# Predictions of a model fitted to DFT for real and hypothetical materials

When AlGaN2 (0001) covered by ScRu is calculated with ML-r²SCAN with HSE06 band edges (remark: this method failed a lab check), the barrier height ΦBn is 1.54 eV.
When AlGaN2 (000-1) covered by MoIr3 is calculated with ML-r²SCAN with HSE06 band edges (remark: this method failed a lab check), the barrier height ΦBn is 2.08 eV.
We ran ML-r²SCAN with HSE06 band edges on O-terminated diamond (100) covered by Hf5Si3 (remark: this method failed a lab check) and found that its barrier height ΦBn is 2.95 eV.
We ran ML-r²SCAN with HSE06 band edges on RhGe on Si(001) (remark: this method failed a lab check) and found that its barrier height ΦBn is 0.61 eV.
When ScSe on BP(001) is calculated with ML-r²SCAN with HSE06 band edges (remark: this method failed a lab check), the barrier height ΦBn is 1.21 eV.
When ErGa2 on AlN(0001) is calculated with ML-r²SCAN with HSE06 band edges (remark: this method failed a lab check; 4f levels left out), the barrier height ΦBn is 2.42 eV.
When H-terminated diamond (110) covered by PdSn is calculated with ML-r²SCAN with HSE06 band edges (remark: this method failed a lab check), the barrier height ΦBn is 4.91 eV.
We ran ML-r²SCAN with HSE06 band edges on Ge (110) covered by Nb5Si3 (remark: this method failed a lab check) and found that its barrier height ΦBn is 0.51 eV.
When Si (100) covered by Mg2Au, with interfacial S is calculated with ML-r²SCAN with HSE06 band edges (remark: this method failed a lab check), the barrier height ΦBn is 0.42 eV.
We ran ML-r²SCAN with HSE06 band edges on Ti3Pd5 on Si(001), with segregated Ga (remark: this method failed a lab check) and found that its barrier height ΦBn is 0.55 eV.
We ran ML-r²SCAN with HSE06 band edges on O-terminated diamond (100) covered by TiP (remark: this method failed a lab check) and found that its barrier height ΦBn is 3.10 eV.
We ran ML-r²SCAN with HSE06 band edges on Sc3Si5 on Ge(111) (remark: this method failed a lab check) and found that its barrier height ΦBn is 0.27 eV.
We ran ML-r²SCAN with HSE06 band edges on CdZnTe2 (110) covered by Zr6FeAl2 (remark: this method failed a lab check) and found that its barrier height ΦBn is 0.33 eV.
When TaNi3 on ZnO(0001) is calculated with ML-r²SCAN with HSE06 band edges (remark: this method failed a lab check), the barrier height ΦBn is -0.69 eV.
When 6H-SiC (000-1) covered by Ni3B is calculated with ML-r²SCAN with HSE06 band edges (remark: this method failed a lab check), the barrier height ΦBn is 1.07 eV.
When F-terminated diamond (100) covered by Sc5Pb3 is calculated with ML-r²SCAN with HSE06 band edges (remark: this method failed a lab check), the barrier height ΦBn is 0.48 eV.
When Li on ZnO(0001) is calculated with ML-r²SCAN with HSE06 band edges (remark: this method failed a lab check), the barrier height ΦBn is -0.42 eV.
We ran ML-r²SCAN with HSE06 band edges on TiPt3 on Si(001), with segregated Mg (remark: this method failed a lab check) and found that its barrier height ΦBn is 0.58 eV.
When LaPd3 on GaN(000-1) is calculated with ML-r²SCAN with HSE06 band edges (remark: this method failed a lab check), the barrier height ΦBn is 1.72 eV.
We ran ML-r²SCAN with HSE06 band edges on InAlAs2 (110) covered by HfSi2 (remark: this method failed a lab check) and found that its barrier height ΦBn is 0.51 eV.
We ran ML-r²SCAN with HSE06 band edges on Ti3Cu4 on 4H-SiC(0001) (remark: this method failed a lab check) and found that its barrier height ΦBn is 1.22 eV.
We ran ML-r²SCAN with HSE06 band edges on Nb3Ir on InAs(001) (remark: this method failed a lab check) and found that its barrier height ΦBn is -0.36 eV.
We ran ML-r²SCAN with HSE06 band edges on Ag3Sb on 4H-SiC(0001) (remark: this method failed a lab check) and found that its barrier height ΦBn is 1.41 eV.
We ran ML-r²SCAN with HSE06 band edges on Mg2Cu on GaAs(001) (remark: this method failed a lab check) and found that its barrier height ΦBn is 0.46 eV.
When Zr3Si2 on AlP(001) is calculated with ML-r²SCAN with HSE06 band edges (remark: this method failed a lab check), the barrier height ΦBn is 0.49 eV.
When H-terminated diamond (100) covered by VPd2 is calculated with ML-r²SCAN with HSE06 band edges (remark: this method failed a lab check), the barrier height ΦBn is 4.77 eV.
We ran ML-r²SCAN with HSE06 band edges on ScIr2 on GaAs(110) (remark: this method failed a lab check) and found that its barrier height ΦBn is 0.44 eV.
We ran ML-r²SCAN with HSE06 band edges on AlN (000-1) covered by WIr3 (remark: this method failed a lab check) and found that its barrier height ΦBn is 2.59 eV.
We ran ML-r²SCAN with HSE06 band edges on Ta5B6 on 3C-SiC(001) (remark: this method failed a lab check) and found that its barrier height ΦBn is 0.60 eV.
When HfSi2 on diamond(111) is calculated with ML-r²SCAN with HSE06 band edges (remark: this method failed a lab check), the barrier height ΦBn is 3.98 eV.
We ran ML-r²SCAN with HSE06 band edges on H-terminated diamond (110) covered by Ta2Si (remark: this method failed a lab check) and found that its barrier height ΦBn is 4.91 eV.
When c-BN (001) covered by K is calculated with ML-r²SCAN with HSE06 band edges (remark: this method failed a lab check), the barrier height ΦBn is 2.54 eV.